Machine-learning estimates, not calculations

Task: estimate the estimated r2SCAN+rVV10 result for P-4m2 AlInAs2(100) [zincblende (110)] on Pnma SnS(100).
Answer: W_sep 0.33 J/m2

Q: What does estimated r2SCAN+rVV10 give for strontium hydride chloride (001)/copper cadmium germanium selenide (001)?
A: The W_sep is 0.4 J/m2.

Q: What does estimated r2SCAN+rVV10 give for tungsten mononitride (10-10)/PrCd(111)?
A: The W_sep is 2.16 J/m2.

Task: estimate the estimated r2SCAN+rVV10 result for thallium bromide (100)/lanthanum oxyfluoride (100).
Answer: W_sep 0.57 J/m2